Estimates, from a fitted model

For each compound: ML-estimated energy gap [electronvolts]; ML-estimated volume per atom [Å³ per atom]
Ge0.7Sn0.3As is 0.59 23.4
Cu7Sb0.02Ge0.98Se5I (space group No. 216) is 1.36 20.1
Be0.9Mg0.1H4NF3 (space group No. 7) is 9.31 8.87
Cu2ZnSn0.55Ge0.45O4 is 1.94 12.40
BaTi0.94Nb0.06S3 is 0.31 23.0
Cu4P2Cl3 is 2.04 18.35
Ga0.74In0.26As0.113Sb0.887 (space group No. 216) is 0.50 29.1
Pb0.6Ge0.4S is 1.30 24.3
Te0.85S0.15 is 0.62 32.0
CaC2N2O2 is 4.70 11.25
TaTm2Ho3Cl2O9 is 4.31 14.42
Sn3InSmBa8S17 is 2.62 27.3
ZnEu2SiO6 is 3.11 11.57
Ga5Zn4CsTe12 is 1.72 31.1
ErLiSe2 is 2.83 22.9
MnP2.9As0.1 is 0.49 14.47